crystal & symmetry & method & direct absorption coefficient at 589 nm [per μm] \\
\hline
BaYAgSe3 & Cmcm & ML-r2SCAN shifted to the HSE06 gap & 0.0 \\